The numbers that follow are not calculations or measurements: all are machine-learned estimates of what the specified method would give. Some random noise has been added.

Based on surrogate DFT-HSE06, the capture energy (drop in energy on adding one neutral interstitial to the neutral cluster) for an extra iron atom between lattice sites added to a vacancy with four Sn on neighbouring lattice sites in diamond-cubic Ge is estimated at about 2.00 eV.
The surrogate DFT-HSE06 result for the attachment energy (one extra neutral interstitial joining a neutral cluster, positive if bound) of the sulfur interstitial held at a vacancy whose nearest neighbours include three B in diamond cubic Si (Fd-3m) is 5.72 eV.
What does surrogate DFT-HSE06 give for the binding energy of the complex for neutral defects (positive means attraction) of a substitutional calcium dopant neighboring a substitutional barium dopant in α-Ge? 2.3 eV.
Checked the surrogate DFT-HSE06 vacancy-dopant cluster binding energy (amount by which the neutral cluster lies below all its isolated neutral parts) for the dopant-decorated vacancy NSb2V in diamond-cubic germanium and got 4.6 eV.
The table lists the surrogate DFT-HSE06 interstitial trapping energy for the complex formed when the iron interstitial joins a monovacancy with one N substituted in its first shell in diamond cubic silicon (remark: all defects neutral) as about 3.3 eV.
Surrogate DFT-HSE06 neutral-interstitial binding energy for elemental silicon-I containing an interstitial iron atom attached to a vacant site bordered by two Al in substitutional positions: 2.6 eV.
